- Sr5O2(PO4)2 (space group P21), (100) surface: ML-r2SCAN ionisation energy 3.88 eV
- Na3InV2O8 (space group Pnnm), (110) surface: ML-r2SCAN ionisation energy 6.29 eV
- bismuth antimonate (BiSbO4) (space group P2/c), (101) face: ML-r2SCAN+rVV10 ionisation energy 6.32 eV
- Na2SrAl2SiO4(PO4)2 (space group I41/acd), (001) surface: ML-r2SCAN ionisation energy 5.89 eV
- CaV2O6 (space group Pmm2), (210) surface: ML-r2SCAN+U ionisation energy 7.74 eV
- (11-20) CaIn2As2Te surface (space group P3m1): ML-r2SCAN+rVV10 ionisation energy 4.87 eV
- (TeOF3)(BF4) (space group R3m), (11-20) face: ML-r2SCAN+rVV10 ionisation energy 10.08 eV
- (110) Sc2SO4 surface (space group I41/a): ML-r2SCAN+U+rVV10 ionisation energy 5.69 eV
- RbAg3Sn2F10 (space group P21), (10-1) surface: ML-r2SCAN ionisation energy 6.05 eV
- (001) KAgBeCl4 surface (space group P21/m): ML-r2SCAN ionisation energy 6.18 eV
- (100) weberite-type Y3TaO7 surface (space group C2221): ML-r2SCAN+rVV10 ionisation energy 5.08 eV
- (100) Sr2LaPaO6 surface (space group Fm-3m): ML-r2SCAN ionisation energy 4.17 eV